Estimates, from a fitted model

# ML-estimated room-temperature thermal conductivity [W m⁻¹ K⁻¹]; ML-estimated enthalpy of formation [eV/atom]
PbZn13: 40.9, -0.03
Mg2Ge0.9Si0.1: 4.26, -0.35
CoCl: 3.85, -0.71
K2CuSi2O6: 3.21, -2.50
Ba2C0.2Si0.8: 0.61, -0.31
RbGaH4O2F4: 1.28, -2.05
Sc0.9Yb1.1Si2O7: 4.70, -3.51
RbZnBi: 1.87, -0.35
K2CuGeN6O12: 1.59, -0.65
Ca5Zr2Sn3O15: 3.57, -3.03
YSiSb: 15.9, -0.81
NiTi2O5: 3.89, -2.77
FeBi2: 5.4, 0.13
Cu0.45Ag0.5In0.99Ga0.01Te2: 1.68, -0.31
AlTeBr: 1.84, -0.94
Li3HPbO4: 2.46, -1.63